Learned estimates of DFT results (not first-principles results).

Task: estimate the ML-DFT-r2SCAN result for the (0 0 1) surface of Ta-Ru compound TaRu$_{3}$ [#63].
Answer: workfunction 4.64 eV

Q: What does ML-DFT-r2SCAN give for the IrSc$_{5}$LaBaS$_{3}$(0 1 0) surface [#1]?
A: The workfunction is 2.38 eV.

Task: estimate the ML-DFT-r2SCAN result for the (1 1 $\bar{2}$) surface of Sr-Zn-Al compound Sr$_{2}$ZnAl$_{2}$ [#12].
Answer: workfunction 3.03 eV

Q: What does ML-DFT-r2SCAN give for the (0 2 1) surface of Hf-Co-Ni compound HfCoNi$_{4}$ [#65]?
A: The workfunction is 4.39 eV.